# ML estimates (not simulated directly)

We ran ML-r²SCAN+rVV10 on a V2AlC(0001)/Ti3Al(0001) junction (remark: this method failed a lab check) and found that its ideal work of separation is 5.12 J m-2. We ran ML-PBEsol + spin-orbit coupling on CaIn4Sn4 (space group I4/mmm) and found that its room-temperature resistivity is 30.4 μΩ·cm. When the (30-1) facet of monoclinic SrFe2RhRuB4 (space group #3) is calculated with ML-r²SCAN, the WF is 3.53 eV. We ran ML-r²SCAN on the (041) facet of orthorhombic NaCa2F5 (space group #63) and found that its specific surface energy is 0.48 J m-2. When tetragonal Ge2BP (space group #122) is calculated with ML-HSE06 with spin-orbit coupling where it matters, over all directions, the electron band mass is 0.30 m_0. When the (110) facet of cubic ordered PdGa0.5Al0.5 (space group #225) is calculated with an ML model of the study of adsorption in HSE06+D4 (starting from r²SCAN's structures), the adsorption energy ΔE_H calculated with HSE06+D4 is -0.28 eV. When ZrTa3Co2Ru10 (space group R3) is calculated with ML-GGA-PBEsol, the incompressibility is 278 GPa. We ran ML-r²SCAN and r²SCAN+rVV10 on tetragonal LaOBr (space group #129) and found that its static relative permittivity is 13.7. When P4/mmm MnPt(001) on 4H SiC(0001)B, fit 2 is calculated with ML-r²SCAN+rVV10 with HSE06 band edges (remark: this method failed a lab check), the n-type SBH is 1.34 eV. We ran ML-r²SCAN on trigonal Dy7Hf3TlZn21Tc2 (space group #164) and found that its room-temperature resistivity is 91 μΩ·cm. When monoclinic Pd2VIn (space group #10) is calculated with ML-r²SCAN, the predicted E_g is 0.00 eV. When a W2B contact to AlGaN2(10-10) is calculated with ML-r²SCAN with HSE06 band edges (remark: this method failed a lab check), the n-type SBH is 1.55 eV.